Estimates, from a fitted model

# ML-estimated high-frequency relative permittivity; ML-estimated bulk modulus B [GPa]; ML-estimated shear modulus [GPa]; ML-estimated thermal conductivity λ [W/mK]; ML-estimated Debye temperature [K]
La$_{0.41}$In$_{0.035}$Al$_{0.015}$Ga$_{0.54}$N, 6.4, 150, 75, 3.52, 450